Al2O3 with a Ti3Cd overlayer, with 7 O/nm² at the interface by ML-r2SCAN meta-GGA (remark: a learned potential made the glass) => unrelaxed work of separation 2.36 J/m²
SiO2 with a Ti3Ba overlayer by ML-r2SCAN meta-GGA (remark: a learned potential made the glass) => unrelaxed work of separation 2.38 J/m²
ZrO2 with a Bi3Mn overlayer, with 7 O/nm² at the interface by ML-r2SCAN meta-GGA (remark: a learned potential made the glass) => unrelaxed work of separation 2.44 J/m²
ZrO2 with a V3Al overlayer, with 2 O/nm² at the interface by ML-r2SCAN meta-GGA (remark: a learned potential made the glass) => unrelaxed work of separation 3.31 J/m²